Estimated by a model fitted to DFT

Compound & Functional & Remark & Work of separation [J/m²] \\
\hline
rhombohedral Ti2O3(11-20)/tetragonal NbP(001) interface & ML-r²SCAN+rVV10 & - & 3 \\
I4/mmm In(001) on F-43m YNiSb(110) & ML-r²SCAN+rVV10 & this method failed a lab check: work of separation & 1.5 \\
CuZn(110) on Pd2Si(11−21) (Fe2P structure) & ML-r²SCAN+rVV10 & this method has passed no lab check, and failed one on pairs that react & 2.7 \\
TaN(10-10) (P-6m2)/cubic TaC(100) interface & ML-r²SCAN+rVV10 & - & 1.3 \\
Pm-3m YZn(110) on Pmc21 InGaN2(010) [wurtzite (10-10)] & ML-r²SCAN+rVV10 & this method failed a lab check: work of separation & 2.6 \\
anti-ThCr2Si2-type Gd2BiO2(103)/rhombohedral AgScO2(01-12) interface & ML-r²SCAN+rVV10 & this method failed a lab check: work of separation & 1.2 \\
Fm-3m Pt(100) on P63/mmc RhTe(10-10) & ML-r²SCAN+rVV10 & - & 2.4 \\
cubic YB6(111)/hexagonal Sm(0001) interface & ML-r²SCAN+rVV10 & - & 2.5 \\
layered boron nitride-structured BN(0001) covered by Os(0001) & ML-r²SCAN+rVV10 & this method failed its lab check & 0.5 \\
rhombohedral GeSb2Te4(0001)/orthorhombic BaGeO3(001) interface & ML-r²SCAN+rVV10 & - & 0.3 \\
antifluorite K2Te(110)/perovskite LaLuO3(001) interface & ML-r²SCAN+rVV10 & - & 0.8 \\
bcc Nb(100)/fcc Rh(100) interface & ML-r²SCAN+rVV10 & - & 5.3 \\
α-W(110)/rutile CoF2(110) interface & ML-r²SCAN+rVV10 & this method failed a lab check: work of separation & 1.2 \\
WO3(001) covered by Ta(110) & ML-r²SCAN+rVV10 & this method failed a lab check: a work of adhesion's change between two substrates & 2.9 \\
delafossite PtCoO2(11-20)/orthorhombic Pt2Ge3(100) interface & ML-r²SCAN+rVV10 & - & 2.6 \\
P63mc ZnS(0001)A [4H polytype] on P63/mmc Li3P(0001) & ML-r²SCAN+rVV10 & - & 0.6 \\
tetragonal NbPd3(001)/rhombohedral RbLaO2(0001) interface & ML-r²SCAN+rVV10 & this method failed a lab check: work of separation & 0.6 \\
Pm-3m YbIn(110) on C2/m CuAl(10-1) & ML-r²SCAN+rVV10 & - & 2.2 \\
I-43d Y2C3(110) on Pnma PrScO3(001) & ML-r²SCAN+rVV10 & this method failed a lab check: work of separation & 1.8 \\
hexagonal NiSb(10-11)/cubic NaBr(100) interface & ML-r²SCAN+rVV10 & this method failed a lab check: work of separation & 0.6 \\
R-3m B6O(0001) on P63/m LaBr3(10-10) & ML-r²SCAN+rVV10 & - & 0.5 \\
cubic Ca(100)/cubic GaAs(110) interface & ML-r²SCAN+rVV10 & this method failed a lab check: work of separation & 1.8 \\
body-centered tetragonal In(110)/fcc Pt(100) interface & ML-r²SCAN+rVV10 & - & 3.8 \\
L12 NbIr3(111)/PbFCl-type LaSF(001) interface & ML-r²SCAN+rVV10 & this method failed a lab check: work of separation & 2 \\